Machine-learning estimates for possibly hypothetical materials (not calculations):

ML-r2SCAN+rVV10 with HSE06 band edges predicts that fluorite-type PbF$_{2}$(111) covered by Al(001) has an electron barrier of 1.80 eV. ML-r2SCAN+rVV10 with HSE06 band edges gives B-type pentoxide-type Ta$_{2}$O$_{5}$(110) covered by Mo(110) an electron barrier of 0.97 eV. ML-r2SCAN+rVV10 with HSE06 band edges gives fluorite-type BaF$_{2}$(111) covered by CoAl(110) an electron barrier of 3.04 eV. ML-r2SCAN+rVV10 with HSE06 band edges predicts that spinel-type MgGa$_{2}$O$_{4}$(001) covered by Os(0001) has an electron barrier of 1.78 eV. ML-r2SCAN+rVV10 with HSE06 band edges predicts that TiN(001) on LaInO3(100) (orthorhombic perovskite structure) has an electron barrier of 0.78 eV. ML-r2SCAN+rVV10 with HSE06 band edges gives thortveitite-type Sc$_{2}$Si$_{2}$O$_{7}$(110) covered by RuAl(110) an electron barrier of 1.99 eV. ML-r2SCAN+rVV10 with HSE06 band edges gives Pd(111) on HfGeO4(112) (scheelite structure) an electron barrier of 3.34 eV. ML-r2SCAN+rVV10 with HSE06 band edges predicts that olivine-type BeAl$_{2}$O$_{4}$(100) covered by CuPd(110) has an electron barrier of 5.52 eV. ML-r2SCAN+rVV10 with HSE06 band edges gives Pb(111) on Si-ended La2SiO5(010) (X1 oxyorthosilicate structure) an electron barrier of 2.20 eV. ML-r2SCAN+rVV10 with HSE06 band edges gives rutile-type SnO$_{2}$(110) covered by CuAu(101) an electron barrier of -0.11 eV. ML-r2SCAN+rVV10 with HSE06 band edges predicts that Pt(001) on TiO2(001) (brookite structure) has an electron barrier of 1.12 eV. ML-r2SCAN+rVV10 with HSE06 band edges predicts that fluorite-type ThO$_{2}$(110) covered by Pd(001) has an electron barrier of 3.66 eV. ML-r2SCAN+rVV10 with HSE06 band edges gives Ca-terminated orthorhombic perovskite-type CaZrO$_{3}$(010) covered by CuAu(101) an electron barrier of 2.45 eV. ML-r2SCAN+rVV10 with HSE06 band edges predicts that TiO$_{2}$(110) (rutile type) covered by Ru(0001) has an electron barrier of 0.52 eV. ML-r2SCAN+rVV10 with HSE06 band edges predicts that ZrO$_{2}$(100) (polar orthorhombic hafnia type) covered by CuZn(110) has an electron barrier of 1.30 eV. ML-r2SCAN+rVV10 with HSE06 band edges predicts that Tl(0001) on LaOBr(001) (matlockite structure) has an electron barrier of 1.00 eV. ML-r2SCAN+rVV10 with HSE06 band edges predicts that ZrO$_{2}$(101) (tetragonal zirconia type) covered by Na(110) has an electron barrier of 0.57 eV. ML-r2SCAN+rVV10 with HSE06 band edges gives Ca-terminated orthorhombic perovskite-type CaZrO$_{3}$(010) covered by Ga(010) an electron barrier of 1.63 eV. ML-r2SCAN+rVV10 with HSE06 band edges gives β-NaFeO2-type LiGaO$_{2}$(010) covered by Fe(110) an electron barrier of 1.29 eV. ML-r2SCAN+rVV10 with HSE06 band edges predicts that Tl(0001) on KMgF3(110) (cubic perovskite structure) has an electron barrier of 2.87 eV. ML-r2SCAN+rVV10 with HSE06 band edges gives Zr-terminated orthorhombic perovskite-type SrZrO$_{3}$(010) covered by V(110) an electron barrier of 1.21 eV. ML-r2SCAN+rVV10 with HSE06 band edges gives thortveitite-type Y$_{2}$Si$_{2}$O$_{7}$(111) covered by Au(001) an electron barrier of 3.23 eV. ML-r2SCAN+rVV10 with HSE06 band edges predicts that K2NiF4-type Sr$_{2}$TiO$_{4}$(001) covered by Ru(0001) has an electron barrier of 0.83 eV. ML-r2SCAN+rVV10 with HSE06 band edges gives ZrO$_{2}$($\bar{1}$11) (baddeleyite type) covered by Na(110) an electron barrier of 0.53 eV.